However they are worded, all statements below give machine-learned estimates of the named method's results, not calculations or measurements. Some random noise has been added.

Next is the CoAl(110)/MgO(001) (rock salt structure) boundary decorated with 1/2 ML of N (remark: not checked against measurements), where estimated r2SCAN puts the relaxed separation work at 1.18 J/m2.
Checked the estimated HSE06 binding energy for monolayer MoSe2 containing an adsorbed N atom and an adsorbed Ni atom as nearest neighbours (remark: all defects neutral) and got 3.1 eV.
Note that the estimated r2SCAN energy of segregation (dopant at the optimal interface site minus dopant in the semiconductor) for the YPb3/Ge(001) interface with interstitial Fe (remark: an idealized interface) is -2.01 eV.
Q: What is the estimated HSE06 trapping energy (energy released when the neutral cluster binds one more neutral interstitial) for one Co atom in an interstitial position added to the vacancy-centred InV cluster in silicon? A: 2.86 eV.
At the estimated HSE06 level, the pairing energy (isolated neutral defects minus neutral pair, positive if bound) for the 1NN complex of substitutional F on the Te site with an interstitial Cl atom in ZnTe is about 4.0 eV.
Density functional theory with estimated HSE06 puts the complex binding energy (sum of the two neutral formation energies minus that of the neutral pair) for F substituting for O as a nearest neighbour of an interstitial vanadium atom in TiO2 (I41/amd) at -0.2 eV.
Applied to H at a site normally held by S as a nearest neighbour of a vacancy left by a missing W atom in WS2 (P63/mmc) (remark: all defects neutral), estimated HSE06 gives the pairwise binding energy as 1.1 eV.
For the Ni_i defect trapped by a vacancy whose nearest neighbours include four As in silicon (remark: all defects neutral), the estimated HSE06 interstitial-to-cluster binding energy is 1.5 eV.
We consider O at an interstitial site next to Se on the O sublattice in rock-salt MgO, for which the estimated HSE06 binding energy (cost of moving the two defects far apart, all species neutral) is -0.12 eV.
Estimated relaxed separation work (lower of the values for leaving the impurity on the film or on the substrate) for Mo(110) on Hf-ended orthorhombic perovskite-type SrHfO3(101) with 1.4e15 atoms/cm² of O trapped beneath the film (remark: not checked against measurements) (estimated r2SCAN): about 0.4 J/m2.
For a system consisting of Na occupying one Ge site and one Bi atom in place of a host Ge atom in adjacent positions in the Ge (Fd-3m) lattice, the estimated HSE06 binding energy (cost of moving the two defects far apart, all species neutral) is 1.9 eV.
Method: estimated r2SCAN+rVV10; property: relaxed interfacial work of separation; structure: an overlayer of Bi(0001) on MoSi2(110) (molybdenum disilicide structure) with B at an areal density of 3.2 nm^-2 at the buried interface (remark: this method has passed no lab check, and failed one on pairs that react); value: about 1.2 J/m².
The estimated HSE06 prediction for the pair binding energy of substitutional Si on the O site with a single Te atom replacing O as its nearest neighbour in bixbyite Sc2O3 (remark: all defects neutral) is 0.7 eV.
This section concerns the first-neighbour pair formed by Ti on a host lattice site and interstitial Co in germanium (remark: all defects neutral), whose pairwise binding energy in estimated HSE06 is about 0.8 eV.
Within estimated r2SCAN, the relaxed work of adhesion for the interface between Pt(001) and SrMoO4(112) (scheelite structure) containing 12.1 atoms/nm² of B (remark: not checked against measurements) comes to about 0.7 J/m².
Applied to the Nb(110)-on-lithium niobate-type LiTaO3(10-10) interface carrying H at a coverage of 0.83 ML (remark: this method failed a lab check: a work of adhesion's change between two substrates), estimated r2SCAN+rVV10 gives the work of separation (relaxed separated slabs minus the joined interface, per unit area, with the impurity on its preferred side) as 1.40 J/m².
In the estimated r2SCAN+rVV10 description of the Pd(001)/Al2O3(11-20) (corundum structure) stack with 5.6e14 N atoms per square centimetre between the layers (remark: this method failed a lab check: a work of adhesion's change between two substrates), the relaxed work of adhesion is 0.5 J/m².
